* Y3Lu2VMoSe2O16 in Pmma: ML-r2SCAN longitudinal sound speed 5.6 km/s
* Ba2Y2Co in R3: ML-r²SCAN+rVV10 longitudinal sound speed 2.7 km/s
* Tb3Al in Pm-3m: ML-r2SCAN longitudinal sound speed 3.5 km/s
* YHf4Ti2Ru2S12 in C2/m: ML-r2SCAN longitudinal sound speed 5.0 km/s
* Ba9Sc4In8Ni9O36 in I4/mcm: ML-r2SCAN longitudinal sound speed 5.8 km/s
* Tm2Pd2As3 in C2/m: ML-r2SCAN longitudinal sound speed 4.2 km/s
* ZnCd4Se5 in R3m: ML-r²SCAN+rVV10 longitudinal sound speed 3.7 km/s
* Zr5NbC6 in C2/m: ML-r2SCAN longitudinal sound speed 8.6 km/s